Estimates, from a fitted model

Columns: ML-estimated energy gap [eV]; ML-estimated heat conductivity [W/(cm K)]
La3AsBr2Se5 | 2.0, 0.0070
Rb2Al2S3Se | 3.8, 0.0097
K<sub>2</sub>Sn<sub>3</sub>PdS<sub>8</sub> | 1.8, 0.0109
Ba2PrY0.3In0.7Te5 | 1.3, 0.00499
CdGa<sub>4</sub>As<sub>4</sub>S | 1.4, 0.056
GdF<sub>2.8</sub>Cl<sub>0.2</sub> | 7.5, 0.0240
CuH<sub>12</sub>C<sub>7</sub> | 3.2, 0.0263
SbBrO | 3.0, 0.0148
EuIn<sub>0.75</sub>Gd<sub>2.25</sub>B<sub>4</sub>O<sub>12</sub> | 3.5, 0.0423
PtSeS | 0.9, 0.154
Ba6B2Te3O18 | 3.8, 0.0171
Zr<sub>0.8928</sub>P<sub>0.0372</sub>Se<sub>2</sub> | 1.1, 0.0450
InSb<sub>2</sub>C<sub>3</sub>Br<sub>9</sub>Cl<sub>8</sub> | 2.9, 0.0063
AgCu2Ta0.6P0.4S4 | 2.1, 0.0081
SnSe<sub>0.0804</sub>Te<sub>0.5896</sub>S<sub>0.3</sub>I<sub>0.03</sub> | 0.56, 0.0056
Ga1.92Fe0.08O3 | 4.3, 0.092
Y<sub>0.15</sub>Sc<sub>0.85</sub>AsO<sub>4</sub> | 5.5, 0.066
Ga<sub>1.89</sub>Sb<sub>0.11</sub>Te<sub>0.3</sub> | 0.8, 0.056
Rb<sub>3</sub>Nb<sub>2</sub>TaSe<sub>11</sub> | 1.2, 0.0060
MgY<sub>2</sub>S<sub>4</sub> | 3.3, 0.0339
Tl0.76In0.8Sn0.24Se2 | 1.7, 0.00421
InP<sub>0.9</sub>Sb<sub>0.1</sub> | 1.1, 0.140
InAg(WS<sub>4</sub>)<sub>2</sub> | 1.6, 0.0200
Sr<sub>6</sub>BiB<sub>3</sub>O<sub>12</sub> | 3.6, 0.0119
Sr<sub>3</sub>Cu<sub>2</sub>(ClO<sub>2</sub>)<sub>2</sub> | 1.5, 0.0305
Sr<sub>2</sub>Zn<sub>0.08</sub>Cu<sub>0.92</sub>Ge<sub>2</sub>S<sub>6</sub>O | 2.7, 0.0097
P-1 NbZn2BiO6 | 2.8, 0.0145
Cs<sub>0.1</sub>K<sub>1.9</sub>SO<sub>4</sub> | 7.5, 0.0125
LaNa(SeO4)2 | 5.0, 0.0201
K0.19Cs0.81Cl | 7.9, 0.0068
CeMgSe<sub>2</sub>O | 1.6, 0.0197
Cd<sub>0.2</sub>Ga<sub>0.8</sub>Sb<sub>0.95</sub>Te<sub>0.05</sub> | 0.59, 0.063